Within ML-r²SCAN+rVV10, triclinic Sr3Mg8CrNb3O13 (space group P-1, triclinic) is found to have a shear modulus of 96 GPa. ScInHfSe4 (space group P21/m) was studied in ML-r²SCAN+rVV10, where its shear modulus equals 19.1 GPa.